Compound	Symmetry	Method	Cohesive energy with spin-orbit coupling [eV/atom]
IrLiO2	P6_3/mmc	ML-r²SCAN	4.73
Bi2In3Sr2	C2/m	ML-r2SCAN+rVV10	2.73
Sb3GaTe6	Cmc2_1	ML-r2SCAN+rVV10	2.59
Ca2In5Bi5	C2/m	ML-r2SCAN+rVV10	2.53
Mo4Eu2O15	P-1	ML-r²SCAN	5.72
AlAuCu4	C2/m	ML-r²SCAN	3.95
Nb4Co9Si5Rh6W6	C2/m	ML-r²SCAN	5.97
TaSmO4	P2/c	ML-r²SCAN	7.31
W5Gd2O13	P-1	ML-r2SCAN+rVV10	6.82
Rb2Se2	Pbam	ML-r2SCAN+rVV10	2.82
Zn10Ni2Y	P-6m2	ML-r²SCAN	2.39
Ni25Cu3B2Se40	P4/mmm	ML-r²SCAN	3.68